{"compound": "amorphous SiO2/HfO2 stack with an oxide layer whose cations are 75% actinium and 25% barium", "method": "ML-r2SCAN", "remark": "a learned potential made the glass; this method failed a lab check; the HfO2 is largely crystalline", "threshold voltage shift ΔVth [V]": -0.826}